Output of a DFT surrogate for real and hypothetical materials (not first-principles results):

Task: estimate the ML model of a dielectric-dependent hybrid with spin–orbit coupling result for LaScO3/SrSnO3 on PbHfO3(001) (remark: this method failed a lab check).
Answer: VBM of LaScO$_{3}$ relative to SrSnO$_{3}$ 0.59 eV